Estimated by a model fitted to DFT

compound, space group, case, method, result
4H-silicon carbide, -, P–Cr complex (P_Si–Cr_i), estimated DFT-HSE06, pairing energy (isolated defects minus complex) for neutral pair from neutral constituents 1.08 eV
IGZO, P2/m, "Ag–Y complex (AgIn–YZn), ordered alloy phase", ML-predicted DFT-HSE06, pairing energy (isolated defects minus complex) for EF = Ev + Eg/2 0.75 eV
wurtzite gallium(III) nitride, P6_3mc, Y–Ga complex (Y_Ga–Ga_i), estimated DFT-HSE06, pairing energy (isolated defects minus complex) for Y_Ga⁰ + Ga_i³⁺ ⇌ (Y_Ga–Ga_i)³⁺ 1 eV
β-silicon nitride, P6_3/m, Sn–C complex (Sn_Si–C_i), ML-estimated DFT-HSE06, pairing energy (isolated defects minus complex) for Sn_Si⁰ + C_i²⁺ ⇌ (Sn_Si–C_i)²⁺ 0.37 eV
monoclinic hafnia, P2_1/c, La–O complex (La_Hf–O_i), surrogate DFT-HSE06, pairing energy (isolated defects minus complex) for neutral pair from neutral constituents 1.09 eV
low quartz (silicon dioxide), -, As–Be complex (AsSi–BeSi), ML-DFT-HSE06, pairing energy (isolated defects minus complex) for As_Si⁺ + Be_Si⁻ ⇌ (As_Si–Be_Si)⁰ 1.55 eV
ZrSiO4, I41/amd, Ga on Zr's site next to La on Zr's site, surrogate DFT-HSE06, pairing energy (isolated defects minus complex) for neutral pair from neutral constituents 0.87 eV
2H-tungsten diselenide, P6_3/mmc, Ta–C complex (Ta_W–C_i), ML-estimated DFT-HSE06, pairing energy (isolated defects minus complex) for Ta_W⁻ + C_i⁰ ⇌ (Ta_W–C_i)⁻ 0.29 eV
silicon-I, -, Zn–Mn complex (Zn_Si–Mn_i), ML-predicted DFT-HSE06, pairing energy (isolated defects minus complex) for EF = Ev + Eg/2 2.01 eV
zircon-type hafnium orthosilicate, -, F–Zn complex (FO–ZnSi), surrogate DFT-HSE06, "pairing energy (isolated defects minus complex) for n-type limit, EF = Ec -0.43 eV"
zinc-blende GaAs, F-43m, vacancy of As next to interstitial Li, estimated DFT-HSE06, pairing energy (isolated defects minus complex) for V_As⁻ + Li_i⁺ + 2 e⁻ ⇌ (V_As–Li_i)²⁻ 0.98 eV
monoclinic ZrO2, P21/c, Ag on Zr's site next to Si on Zr's site, ML-DFT-HSE06, pairing energy (isolated defects minus complex) for Ag_Zr⁰ + Si_Zr⁺ ⇌ (Ag_Zr–Si_Zr)⁺ 0.87 eV
corundum (aluminum oxide), -, Lu–H complex (Lu_Al–H_i), estimated DFT-HSE06, pairing energy (isolated defects minus complex) for neutral pair from neutral constituents 0.18 eV
zinc blende ZnSe, -, W–vacancy complex (WZn–VSe), ML-estimated DFT-HSE06, pairing energy (isolated defects minus complex) for W_Zn⁰ + V_Se²⁺ ⇌ (W_Zn–V_Se)²⁺ 0.69 eV
wurtzite AlN, P63mc, "As on Al's site next to interstitial vanadium (V, which isn't a vacancy)", ML-predicted DFT-HSE06, pairing energy (isolated defects minus complex) for As_Al⁰ + vanadium_i⁺ ⇌ (As_Al–vanadium_i)⁺ 1.38 eV
rhombohedral perovskite LAO, -, Li–H complex (Li_La–H_i), surrogate DFT-HSE06, pairing energy (isolated defects minus complex) for Li_La⁰ + H_i⁺ ⇌ (Li_La–H_i)⁺ 1.1 eV